A fitted model's guesses for real and hypothetical materials (not first-principles results).

When W2MoCr3S12 (P21, monoclinic) is calculated with ML-r²SCAN+U, the glass limit of κ_lat is 0.73 W m⁻¹ K⁻¹.

We ran ML-r2SCAN on Ca2B2O5 (calcium pyroborate) (P21/c, monoclinic) and found that its glass limit of κ_lat is 1.6 W m⁻¹ K⁻¹.

When Cs2RbTaPo4 (I-42m) is calculated with ML-r²SCAN+rVV10, the glass limit of κ_lat is 0.20 W m⁻¹ K⁻¹.

We ran ML-r²SCAN+rVV10 on C10H22O4OsBi2 (P-1) and found that its glass limit of κ_lat is 0.67 W m⁻¹ K⁻¹.

We ran ML-r2SCAN on AlRu2Y2 (Cmce, orthorhombic) (remark: probably metallic, and in good metals electrons carry most of the heat) and found that its glass limit of κ_lat is 0.69 W m⁻¹ K⁻¹.

When TiIn3Mg2S8 (R-3m, rhombohedral) is calculated with ML-r2SCAN, the glass limit of κ_lat is 0.76 W m⁻¹ K⁻¹.

We ran ML-r²SCAN+rVV10 on Fe3Sr4Se10 (P21/c, monoclinic) and found that its glass limit of κ_lat is 0.51 W m⁻¹ K⁻¹.

We ran ML-r2SCAN on Sn6ZnTm2 (Cmmm, orthorhombic) (remark: probably metallic, and in good metals electrons carry most of the heat) and found that its glass limit of κ_lat is 0.50 W m⁻¹ K⁻¹.

When ordered Ti3PbSe3.6S2.4 (Fmmm, orthorhombic) is calculated with ML-r²SCAN+rVV10 (remark: probably metallic, and in good metals electrons carry most of the heat), the glass limit of κ_lat is 0.63 W m⁻¹ K⁻¹.

When TiIn3PdRuY3 (P-6, hexagonal) is calculated with ML-r2SCAN (remark: probably metallic, and in good metals electrons carry most of the heat), the glass limit of κ_lat is 0.65 W m⁻¹ K⁻¹.

When NaV3O8 (sodium trivanadate) (Cmc21, orthorhombic) is calculated with ML-r2SCAN, the glass limit of κ_lat is 1.0 W m⁻¹ K⁻¹.

We ran ML-r2SCAN on Sc3Mg3Rh2 (P-62m) (remark: probably metallic, and in good metals electrons carry most of the heat) and found that its glass limit of κ_lat is 0.76 W m⁻¹ K⁻¹.

When ordered Mg2Al0.5Ga0.5 (C2/m, monoclinic) is calculated with ML-r2SCAN (remark: probably metallic, and in good metals electrons carry most of the heat), the glass limit of κ_lat is 0.9 W m⁻¹ K⁻¹.

When Zn2ZrY (P4/mmm, tetragonal) is calculated with ML-r2SCAN (remark: probably metallic, and in good metals electrons carry most of the heat), the glass limit of κ_lat is 0.73 W m⁻¹ K⁻¹.

When NbRu3P2 (Pmc21) is calculated with ML-r2SCAN (remark: probably metallic, and in good metals electrons carry most of the heat), the glass limit of κ_lat is 1.3 W m⁻¹ K⁻¹.

When Zr2PtAl3 (R-3m) is calculated with ML-r2SCAN (remark: probably metallic, and in good metals electrons carry most of the heat), the glass limit of κ_lat is 1.1 W m⁻¹ K⁻¹.

When Cu4NiP2 (R-3m, rhombohedral) is calculated with ML-r²SCAN+rVV10 (remark: probably metallic, and in good metals electrons carry most of the heat), the glass limit of κ_lat is 1.0 W m⁻¹ K⁻¹.

When Zn2Y5Sb (I4/mcm, tetragonal) is calculated with ML-r2SCAN (remark: probably metallic, and in good metals electrons carry most of the heat), the glass limit of κ_lat is 0.59 W m⁻¹ K⁻¹.

We ran ML-r2SCAN on Sn2CdLa2 (P4/mbm, tetragonal) (remark: probably metallic, and in good metals electrons carry most of the heat) and found that its glass limit of κ_lat is 0.47 W m⁻¹ K⁻¹.

When Fe2ZrY (P4/mmm, tetragonal) is calculated with ML-r2SCAN (remark: probably metallic, and in good metals electrons carry most of the heat), the glass limit of κ_lat is 0.63 W m⁻¹ K⁻¹.

When Sr3Ni4Pd4 (I-43m) is calculated with ML-r2SCAN (remark: probably metallic, and in good metals electrons carry most of the heat), the glass limit of κ_lat is 0.69 W m⁻¹ K⁻¹.

When ordered SmSn0.5Si0.5 (P21/m, monoclinic) is calculated with ML-r2SCAN (remark: probably metallic, and in good metals electrons carry most of the heat), the glass limit of κ_lat is 0.60 W m⁻¹ K⁻¹.

We ran ML-r2SCAN on Ir8Ru (I4/mmm, tetragonal) (remark: probably metallic, and in good metals electrons carry most of the heat) and found that its glass limit of κ_lat is 1.2 W m⁻¹ K⁻¹.

We ran ML-r2SCAN on InMg2LiBa2P (I-42d, tetragonal) (remark: probably metallic, and in good metals electrons carry most of the heat) and found that its glass limit of κ_lat is 0.47 W m⁻¹ K⁻¹.

When Be2CeSi2 (I4/mmm, tetragonal) is calculated with ML-r2SCAN (remark: probably metallic, and in good metals electrons carry most of the heat), the glass limit of κ_lat is 1.2 W m⁻¹ K⁻¹.

When SnHgCs2S4 (C2/m, monoclinic) is calculated with ML-r²SCAN+rVV10, the glass limit of κ_lat is 0.29 W m⁻¹ K⁻¹.

When AgTa2Ge (Amm2, orthorhombic) is calculated with ML-r2SCAN (remark: probably metallic, and in good metals electrons carry most of the heat), the glass limit of κ_lat is 0.76 W m⁻¹ K⁻¹.

We ran ML-r2SCAN on IrZrTiHf (F-43m, cubic) (remark: probably metallic, and in good metals electrons carry most of the heat) and found that its glass limit of κ_lat is 0.69 W m⁻¹ K⁻¹.

When AuSiNS (Pc, monoclinic) is calculated with ML-r2SCAN, the glass limit of κ_lat is 0.67 W m⁻¹ K⁻¹.

When ScGe4As5Pd13Pt (P2/m, monoclinic) is calculated with ML-r2SCAN (remark: probably metallic, and in good metals electrons carry most of the heat), the glass limit of κ_lat is 0.73 W m⁻¹ K⁻¹.

When CsUO3Cl (P21/m) is calculated with ML-r2SCAN, the glass limit of κ_lat is 0.42 W m⁻¹ K⁻¹.

We ran ML-r2SCAN on Cu2CaSi (R-3m, rhombohedral) (remark: probably metallic, and in good metals electrons carry most of the heat) and found that its glass limit of κ_lat is 0.9 W m⁻¹ K⁻¹.